Rough figures, taken from calculations and perturbed at random

Compound & Symmetry & Case & Functional & Remark & Result \\
\hline
CaF$_{2}$ & Fm-3m, No. 225 & (Y$_{Ca}$ + H$_{i}$) complex & approximate DFT-HSE06 & - & binding energy (positive if they attract) (Y_Ca(+1) + H_i(-1) → Y_Ca–H_i(0)) 1 eV \\
α-quartz SiO$_{2}$ & - & (S$_{O}$ + K$_{i}$) complex & approximate DFT-HSE06 & S_O–K_i(+1) is lower with its parts further apart & binding energy (positive if they attract) (Fermi level at mid-gap) 0.11 eV \\
monoclinic HfO2 & P21/c & Sr on Hf's site next to Ta on Hf's site & approximate DFT-HSE06 & - & binding energy (positive if they attract) (Sr_Hf(-1) + Ta_Hf(+1) → Sr_Hf–Ta_Hf(0)) 0.27 eV \\
wurtzite GaN & P6$_{3}$mc, No. 186 & (Sc$_{Ga}$ + Ga$_{i}$) complex & approximate DFT-HSE06 & the host may rearrange around Sc_Ga–Ga_i(0) & binding energy (positive if they attract) (between neutral defects) 0.62 eV \\
β-Ga$_{2}$O$_{3}$ & - & (Cl$_{O}$ + S$_{O}$) complex & approximate DFT-HSE06 & - & binding energy (positive if they attract) (Cl_O(+1) + S_O(+2) → Cl_O–S_O(+3)) -0.55 eV \\
rhombohedral LaAlO$_{3}$ & - & (H$_{i}$ + H$_{i}$) complex & approximate DFT-HSE06 & - & binding energy (positive if they attract) (between neutral defects) 4.23 eV \\
4H-SiC & - & (Al$_{Si}$ + O$_{i}$) complex & approximate DFT-HSE06 & - & binding energy (positive if they attract) (between neutral defects) 1.94 eV \\
beta-Si$_{3}$N$_{4}$ & - & (B$_{Si}$ + C$_{N}$) complex & approximate DFT-HSE06 & - & binding energy (positive if they attract) (B_Si(-1) + C_N(0) → B_Si–C_N(-1)) 0.2 eV \\
corundum (Al$_{2}$O$_{3}$) & - & (Y$_{Al}$ + Zr$_{Al}$) complex & approximate DFT-HSE06 & some electrons of Y_Al–Zr_Al(-3) may be the host's own & binding energy (positive if they attract) (Fermi level at the conduction band's bottom) 0.85 eV \\
HfZrO4 & Pc & La on Zr's site next to Mg on Hf's site, an ordered alloy & approximate DFT-HSE06 & the host may rearrange around La_Zr–Mg_Hf(+2); the host may rearrange around La_Zr(+2); the host may rearrange around Mg_Hf(+1); a lower state of Mg_Hf(+1) may be missing & binding energy (positive if they attract) (Fermi level at the host's own trapped hole's level) 0.95 eV \\
hexagonal La$_{2}$O$_{3}$ & P-3m1, No. 164 & (F$_{O}$ + N$_{O}$) complex & approximate DFT-HSE06 & - & binding energy (positive if they attract) (F_O(+1) + N_O(-1) → F_O–N_O(0)) -0.01 eV \\
diamond cubic Si & Fd-3m & Zn on Si's site next to interstitial Ni & approximate DFT-HSE06 & - & binding energy (positive if they attract) (Zn_Si(0) + Ni_i(0) → Zn_Si–Ni_i(0)) 1.57 eV \\